Surrogate-model predictions

With estimated r2SCAN+rVV10, we obtain for Pbcn Mo2C(111) on P4/nmm LaSF(001) (remark: this method failed a lab check: work of separation) an interface separation energy of 1.66 J/m².

With estimated r2SCAN+rVV10, we obtain for I4/mmm Y2BiO2 (001) on P6_3/mmc PtSn (10-10) an interface separation energy of 2.1 J/m².

With estimated r2SCAN+rVV10, we obtain for Pmmn Cu3Al (001) on I4/mmm TiAl3 (101) an interface separation energy of 3.13 J/m².

Calculations on P6_3/mmc Pm (0001) on P6/mmm YCu5 (0001) with estimated r2SCAN+rVV10 yield an interface separation energy of 2.79 J/m².

With estimated r2SCAN+rVV10, we obtain for Pm-3m SrMg (100) on Pm-3m ErMg (100) an interface separation energy of 1.66 J/m².

With estimated r2SCAN+rVV10, we obtain for I4/mcm W2B (001) on Pbca ZnSb (100) (remark: this method failed a lab check: work of separation) an interface separation energy of 3.11 J/m².

Calculations on Pnma Cr3C (011) on P6_3/mmc Ru (10-10) with estimated r2SCAN+rVV10 yield an interface separation energy of 6.12 J/m².

Calculations on Cmcm Zr3AlN(001) on P-3m1 Pd3P2S8(0001) with estimated r2SCAN+rVV10 (remark: this method failed a lab check: work of separation) yield an interface separation energy of 2.57 J/m².

Calculations on I4/mcm Co2B (101) on Cmcm TaB (001) with estimated r2SCAN+rVV10 yield an interface separation energy of 4.21 J/m².

With estimated r2SCAN+rVV10, we obtain for Fm-3m ScAs (100) on Pm-3m TaIr3 (111) an interface separation energy of 2.78 J/m².

Calculations on Pnma CaSnO3 (100) on Pnma LaScO3 (100) with estimated r2SCAN+rVV10 yield an interface separation energy of 3.09 J/m².

Calculations on I4/mcm CoSn2 (100) on C2/c Ta2O5 (100) with estimated r2SCAN+rVV10 (remark: this method failed a lab check: work of separation) yield an interface separation energy of 0.52 J/m².

With estimated r2SCAN+rVV10, we obtain for P6_3/mmc Hf (10-11) on I4/mmm Ba2ZrO4 (001) (remark: this method failed a lab check: work of separation) an interface separation energy of 1.67 J/m².

Calculations on P6_3/mmc NbSe2 (0001) on Im-3m V (110) with estimated r2SCAN+rVV10 yield an interface separation energy of 2.85 J/m².

Calculations on Im-3m V (110) on Pa-3 CuS2 (110) with estimated r2SCAN+rVV10 yield an interface separation energy of 4.87 J/m².

With estimated r2SCAN+rVV10, we obtain for P6_3/mmc Zr (10-10) on P6_3/mmc Nb2AlC (0001) an interface separation energy of 4.25 J/m².